formula  symmetry  case  functional  remark  result
orthorhombic Co3O6Y (131)  Cmcm, #63  -  ML-RPBE  -  O adsorption energy (RPBE) 1.7 eV
melt-quenched amorphous AlYLaON (25.1 at.% Al, 10.1 at.% Y, 8.8 at.% La, 35.8 at.% O and 20.1 at.% N)  -  -  ML-DFT (r2SCAN)  a learned potential made the glass  predicted E_g including tail states 2.8 eV
rhombohedral B2HfO6Zn (10-17)  R-3, #148  -  ML-r²SCAN+rVV10  -  surface energy 1.1 J/m^2
melt-quenched amorphous Si0.047C0.884N0.07:H (14 at.% H, 2.751 g/cc)  -  -  ML-r²SCAN+rVV10  a learned potential made the glass  formation energy 0.4 eV atom⁻¹
melt-quenched amorphous Se-In-Hf (33 at.% In and 17 at.% Hf, balance Se)  -  -  ML-r²SCAN+rVV10  a learned potential made the glass  tensile modulus 38 GPa
β-(Al0.75In0.25)2O3/β-Al1.25In0.25Ga0.5O3 heterojunction, (010) orientation, at the in-plane lattice constant of β-Al1.5In0.25Ga0.25O3  -  -  an ML model of a dielectric-dependent hybrid with spin–orbit coupling  this method failed a lab check  conduction-band offset (β-Al1.25In0.25Ga0.5O3 minus β-Al1.5In0.5O3) 0.0 eV
melt-quenched amorphous As-Se-Te (22 at.% Se and 5 at.% Te, balance As)  -  -  ML-r²SCAN+D3  a learned potential made the glass  predicted gap without tail states 1.4 eV
tetragonal Nb2S5  P4/nmm, #129  -  ML-hybrid DFT (HSE06)  -  E_f -0.9 eV atom⁻¹
amorphous Si65Y25La10 oxide  -  -  an ML model of a learned potential  -  mass density ρ_m 3.4 g cm⁻³
PdGe/β-Ga2O3(100) metal-semiconductor junction  -  -  ML-DFT (r2SCAN)  -  interface energy per unit area 1.7 J/m^2
BaSr3Zr2TiPdSe12  P1  -  ML-DFT (r2SCAN)  -  hole effective mass m_p* 0.9 m₀
triclinic Ga3InO6  P-1, #2  gallium-site magnesium (MgGa), in the growth that favours it most  ML-r²SCAN with HSE06 band edges  further charges may be stable  formation energy (E_F = E_g/2) 1.2 eV